These calculated values have been blurred a little, so none is exact

hexagonal La2O3 (P-3m1), interstitial Au (Au_i) diffusion, +1 charge state by approximate r²SCAN → E_mig within the (0 0 1) plane 0.56 eV
HfZrO4 (Pc), Mg on Hf's site next to Mg on Hf's site, an ordered alloy by approximate HSE06 (remark: Mg_Hf–Mg_Hf(-4) can rearrange into a lower defect; Mg_Hf–Mg_Hf(-4) may not be converged) → E_bind (isolated defects minus complex) for (Mg_Hf-Mg_Hf)^{4-} from Mg_Hf^{2-} + Mg_Hf^{2-} -0.52 eV
alpha-quartz SiO2, C_O–Li_i pair by approximate HSE06 (remark: the host may rearrange around C_O–Li_i(+3); C_O–Li_i(+3) may not be converged; C_O–Li_i(+1) is lower with its parts further apart) → charge-state transition level (3+/+) under the CBM 6.13 eV
bixbyite In2O3 (Ia-3), C on O's site next to interstitial H by approximate HSE06 → E_bind (isolated defects minus complex) for (C_O-H_i)^{-} from C_O^{2+} + H_i^{+} + 4 e⁻ 1.28 eV
CuAu-type In0.5Ga0.5As, Be_Ga–Sn_In pair, alloy with ordered site occupancy by approximate HSE06 (remark: Be_Ga–Sn_In(0) can rearrange into a lower defect) → E_bind (isolated defects minus complex) for neutral pair from neutral constituents 1.44 eV
4H-SiC, C_Si–O_C pair by approximate HSE06 → E_bind (isolated defects minus complex) for (C_Si-O_C)^{0} from C_Si^{0} + O_C^{0} 1.91 eV
diamond cubic Si (Fd-3m), S on Si's site next to S on Si's site by approximate HSE06 → charge-state transition level (2+/+) under the CBM 0.38 eV
beta-Si3N4, C_Si–Hf_Si pair by approximate HSE06 (remark: some electrons of C_Si–Hf_Si(-4) may be the host's own; C_Si–Hf_Si(-4) may not be converged) → charge-state transition level (3-/4-) referenced to the VBM 5.96 eV